Surrogate-model predictions for materials that may not exist (not calculations):

When a boron-on-silicon substitution in SiO₂ (space group C222₁, orthorhombic) (growth conditions most conducive to defect formation) is calculated with ML-r2SCAN with HSE06 band edges (remark: further charges may be stable), the formation energy with Fermi level in mid gap is 0.91 eV.
When a fluorine-on-bromine substitution in Nb₄CsBr₁₁ (space group Pmma, orthorhombic) (growth conditions most conducive to defect formation) is calculated with ML-r2SCAN+rVV10 with HSE06 band edges (remark: further charges may be stable), the formation energy with Fermi level in mid gap is 0.61 eV.
When a gallium self-interstitial in GaSb (space group P6₃mc, hexagonal) (growth conditions most conducive to defect formation) is calculated with ML-r2SCAN+rVV10 with HSE06 band edges (remark: further charges may be stable), the formation energy with Fermi level in mid gap is 1.56 eV.
When interstitial Ge in PbGeO3 (space group P4mm) (in the growth that favours it most) is calculated with ML-r2SCAN with HSE06 band edges (remark: further charges may be stable), the formation energy with Fermi level in mid gap is 3.55 eV.
When a lithium-on-zinc substitution in ordered Mg₀.₅Zn₀.₅Se (space group Cm, monoclinic) (growth conditions most conducive to defect formation) is calculated with ML-r2SCAN+rVV10 with HSE06 band edges (remark: further charges may be stable), the formation energy with Fermi level in mid gap is 0.09 eV.
We ran ML-r2SCAN with HSE06 band edges on interstitial Li in K2Pd3HfSe6 (space group R-3m) (in the growth that favours it most) (remark: further charges may be stable) and found that its formation energy with Fermi level in mid gap is 0.65 eV.
We ran an ML model of the study of a defect (r2SCAN, against HSE06's band edges) on interstitial H in Zn2Be3Te5 (space group Cmc21) (remark: further charges may be stable) and found that its defect's formation energy in mid-gap, under the growth that favours it is 1.36 eV.
When Sb vacancy in In2AlSb3 (space group I-4m2) (in the growth that favours it most) is calculated with ML-r2SCAN+rVV10 with HSE06 band edges (remark: further charges may be stable), the formation energy with Fermi level in mid gap is 2.07 eV.
When a selenium vacancy defect in kesterite SnCdAg₂Se₄ (growth conditions most conducive to defect formation) is calculated with ML-r2SCAN with HSE06 band edges (remark: further charges may be stable), the formation energy with Fermi level in mid gap is 1.53 eV.
We ran ML-r2SCAN with HSE06 band edges on a chlorine-on-oxygen substitution in Nb₂Ca₄O₉ (space group P2₁/c, monoclinic) (growth conditions most conducive to defect formation) (remark: further charges may be stable) and found that its formation energy with Fermi level in mid gap is 0.45 eV.
We ran an ML model of the study of a defect (r2SCAN, against HSE06's band edges) on hydrogen at an interstitial site in MoCu₂O₄ (space group Fddd, orthorhombic) (remark: further charges may be stable) and found that its defect's formation energy in mid-gap, under the growth that favours it is 1.43 eV.
We ran ML-r2SCAN with HSE06 band edges on hydrogen at an interstitial site in alpha-MgSO₄ (growth conditions most conducive to defect formation) (remark: further charges may be stable) and found that its formation energy with Fermi level in mid gap is 2.08 eV.
We ran ML-r2SCAN with HSE06 band edges on an indium-on-zirconium substitution in TiZr₃Sr₄O₁₂ (space group P1̄, triclinic) (growth conditions most conducive to defect formation) (remark: further charges may be stable) and found that its formation energy with Fermi level in mid gap is 0.04 eV.
We ran ML-r2SCAN with HSE06 band edges on Cl on S's site in Cu3PS4 (space group Pmn21) (in the growth that favours it most) (remark: further charges may be stable) and found that its formation energy with Fermi level in mid gap is 1.31 eV.
We ran ML-r2SCAN with HSE06 band edges on O vacancy in NaNbO3 (space group Pnma) (in the growth that favours it most) (remark: further charges may be stable) and found that its formation energy with Fermi level in mid gap is -2.08 eV.
We ran an ML model of the study of a defect (r2SCAN, against HSE06's band edges, with one trapped carrier's self-interaction removed) on interstitial Na in MgSiO3 (space group P21/c) (remark: further charges may be stable) and found that its defect's formation energy in mid-gap, under the growth that favours it is 0.98 eV.